Estimated by a model fitted to DFT

TiO₂(100) [P4₂/mnm] on top of BaAgP(10-10) [P6₃/mmc] was studied in ML-r2SCAN+rVV10, where its interface separation energy equals 0.54 J/m2.

TaO₂(110) [P4₂/mnm] on top of BaS₃(001) [P-42₁m] was studied in ML-r2SCAN+rVV10 (remark: this method failed a lab check: work of separation), where its interface separation energy equals 1.81 J/m2.